Rough figures, taken from calculations and perturbed at random.

For the energy barrier for three-dimensional migration for Al migration by the vacancy mechanism in Ir (Fm-3m, fcc, on Ir's site, paired with a vacancy of Ir), the approximate r2SCAN value is 2.63 eV.
Turning to Al0.8125Ga0.1875As/Ge on GaAs(110), the approximate HSE06+SOC valence band step from Ge to Al0.8125Ga0.1875As amounts to -1.09 eV.
For a defect pair of a Hf atom occupying a Si lattice site and an Al atom occupying a Si lattice site in beta-Si3N4, the pair binding energy (neutral defects, positive = bound) expected from approximate HSE06 is 0.2 eV.
For a defect pair of a N atom occupying an O lattice site and a Ca atom occupying an Y lattice site in bixbyite Y2O3, the charge-state transition level (1+/1-) under the CBM expected from approximate HSE06 is 3.12 eV.
Approximate r2SCAN predicts the most negative segregation energy for Br in Co at 550 K to be -1.5 eV.
The charge-state transition level (1+/0) referenced to the VBM obtained with approximate HSE06 for a defect pair of a Li atom occupying a Ga lattice site and a Be atom occupying a Ga lattice site in α-GaN (remark: the host may rearrange around Be_Ga–Li_Ga(+1); the host may rearrange around Be_Ga–Li_Ga(0)) is 0.6 eV.
For a system consisting of B_Ge on the film side of the a-Ti0.50(Si,Ge)0.50/Si0.5Ge0.5 contact (wide sample 3, site 3, neighbors: 4 Ti + 3 Si), the approximate r2SCAN (VASP, relaxed, k points: 3) ΔΦBn is -0.09 eV.
The approximate r2SCAN value of the lowest energy found relative to the nearest-neighbour configuration for defects 4.87 Å apart in charge state 0 for a defect pair of a La atom occupying a Hf lattice site and a F atom occupying an O lattice site in monoclinic HfO2 is 0.4 eV.
Result for Al- or Ga-site Mg at the Al0.5Ga0.5As-on-GaAs(001) interface (1.56×10¹⁴ cm⁻²), approximate r2SCAN level, ΔE vs. main interface site (Ga site, GaAs atomic layer 8): 0.0 eV.
Going by approximate r2SCAN, the energy barrier for three-dimensional migration for diffusion of Zn-site Si via Zn vacancies in ZnS (F-43m, zinc-blende, neutral charge state) should be about 2.1 eV.
If you need the energy per unit area to separate the interface into unrelaxed slabs for the NiSi2(111)/monolayer MoS2 contact, approximate r2SCAN+rVV10 gives 0.5 J/m2.
Going by approximate dielectric-dependent hybrid+SOC, the conduction band step from β-Al1.5In0.5O3 to β-Al0.5Ga1.5O3 for β-In0.5Al1.5O3/β-Ga1.5Al0.5O3, (001) orientation, at the in-plane lattice constant of β-Al1.5In0.5O3 should be about -0.5 eV.
